Machine-learning estimates for materials that may not exist (not calculations)

melt-quenched amorphous (ZrO₂)₀.₄₅₆(HfO₂)₀.₃₇₄(Sc₂O₃)₀.₁₇ by ML-r2SCAN+rVV10 (remark: a learned potential made the glass) => formation energy per atom (E_form) -3.73 eV atom⁻¹
melt-quenched amorphous (Nb₂O₅)₀.₅₃₄(TiO₂)₀.₂₇₆(Ga₂O₃)₀.₁₀₃(Ta₂O₅)₀.₀₈₆ by ML-r2SCAN+rVV10 (remark: a learned potential made the glass) => formation energy per atom (E_form) -2.85 eV atom⁻¹
amorphous Ge24Te27S49 by ML-r2SCAN+rVV10 (remark: a learned potential made the glass) => formation energy per atom (E_form) -0.16 eV atom⁻¹
melt-quenched amorphous Ge₁₆As₁₉S₆₅ (at.%) by ML-r2SCAN+rVV10 (remark: a learned potential made the glass) => formation energy per atom (E_form) -0.17 eV atom⁻¹
a-Ni₈₉B₁₁ (at.%, 2.321 g/cm3) by ML-r2SCAN+rVV10 (remark: a learned potential made the glass) => formation energy per atom (E_form) 0.18 eV atom⁻¹
melt-quenched amorphous Zr₀.₆Sr₀.₄O₀.₉₇₄N₀.₄₁₇ by ML-r2SCAN+rVV10 (remark: a learned potential made the glass) => formation energy per atom (E_form) -2.86 eV atom⁻¹
a-Zr0.67Mg0.29Nb0.04O1.73 by ML-r2SCAN+rVV10 (remark: a learned potential made the glass) => formation energy per atom (E_form) -3.46 eV atom⁻¹
amorphous Fe49B45W6 by ML-r2SCAN meta-GGA (remark: a learned potential made the glass) => formation energy per atom (E_form) -0.01 eV atom⁻¹
melt-quenched amorphous As₁₃Te₁₆Se₇₁ (at.%) by ML-r2SCAN+rVV10 (remark: a learned potential made the glass) => formation energy per atom (E_form) 0.07 eV atom⁻¹
melt-quenched amorphous Sn₀.₇Al₀.₃O₁.₇₁₅N₀.₀₉ by ML-r2SCAN+rVV10 (remark: a learned potential made the glass) => formation energy per atom (E_form) -2.05 eV atom⁻¹
melt-quenched amorphous Ge₄₅As₂₃Se₃₂ (at.%) by ML-r2SCAN+rVV10 (remark: a learned potential made the glass) => formation energy per atom (E_form) -0.02 eV atom⁻¹
melt-quenched amorphous (Li₂O)₀.₅₈₇(SiO₂)₀.₄₁₃ by ML-r2SCAN+rVV10 (remark: a learned potential made the glass) => formation energy per atom (E_form) -2.63 eV atom⁻¹